Surrogate-model predictions for known or invented materials (not calculations):

## crystalline ZrW on amorphous ZrO2 with 2 O/nm² between them
ML-DFT (r2SCAN) results
remark: a learned potential made the glass
unrelaxed work of separation: 4.11 J/m²

## SbTa/a-SiO₂
ML-DFT (r2SCAN) results
remark: a learned potential made the glass
unrelaxed work of separation: 0.08 J/m²

## VTi on amorphous HfO2
ML-DFT (r2SCAN) results
remark: a learned potential made the glass
unrelaxed work of separation: 4.03 J/m²

## Ni₃Cr/a-HfO₂, interfacial oxygen 4.5 nm⁻²
ML-DFT (r2SCAN) results
remark: a learned potential made the glass
unrelaxed work of separation: 2.73 J/m²

## BiNb/a-SiO₂
ML-DFT (r2SCAN) results
remark: a learned potential made the glass
unrelaxed work of separation: 0.04 J/m²

## CaRh on amorphous Al2O3
ML-DFT (r2SCAN) results
remark: a learned potential made the glass
unrelaxed work of separation: 2.16 J/m²

## In₃Ta/a-SiO₂
ML-DFT (r2SCAN) results
remark: a learned potential made the glass
unrelaxed work of separation: 0.07 J/m²

## Pd3Sr on amorphous Al2O3
ML-DFT (r2SCAN) results
remark: a learned potential made the glass
unrelaxed work of separation: 1.60 J/m²